## Li$_3$Mn$_2$S$_3$ [R$\bar{3}$]
ML-r²SCAN shifted to the HSE06 gap results
optical absorption coefficient for vertical transitions at a wavelength of 589 nm: 0.0 per μm

## Ca2PdGa10 [P4/mmm]
ML-DFT (r2SCAN) results
free-carrier plasma energy without interband screening: 5.17 eV

## Li$_{13}$MgGa$_3$Pt$_2$ [P6$_3$mc]
ML-DFT (r2SCAN) results
imaginary part of the interband dielectric function at 1.25 eV: 22.7

## Rb$_3$Fe$_2$Se$_4$ [Pnma]
ML-r²SCAN+rVV10 shifted to the HSE06 gap results
index of refraction at 589 nm: 2.41

## Rb$_2$ZnCl$_2$F$_2$ [I4/mmm]
ML-r²SCAN+rVV10 results
maximum phonon gap width Δω$_{max}$: 2 cm-1

## SrMg$_3$P$_4$S$_8$N$_4$ [P1]
ML-r²SCAN + SOC results
linear spin-splitting coefficient for holes: 0.0718 eV Å

## ZnCo3Ti [Pm-3m]
ML-DFT (r2SCAN) results
imaginary part of the interband dielectric function at 1.25 eV: 35.3

## NaLiHf4N6 [P21/c]
ML-DFT (r2SCAN) results
S-wave velocity V$_S$: 3.41 km s⁻¹